Estimated by a model fitted to DFT

According to surrogate HSE06, N at an interstitial site with N at a site normally held by O as its nearest neighbour in monoclinic HfO2 has a binding energy (positive if they attract) (N_O(-1) + N_i(+1) → N_O–N_i(0)) of 1.54 eV.